Machine-learning estimates, not calculations

| formula | system | theory | E_b for (Cuᵢ-Naᵢ) (q = 0) formed from Cuᵢ (q = -1) + Naᵢ (q = +1) (isolated defects minus complex) [eV] |
|---|---|---|---|
| monoclinic HfO₂ | Na–Cu defect pair (Naᵢ–Cuᵢ) | estimated HSE | 0.63 |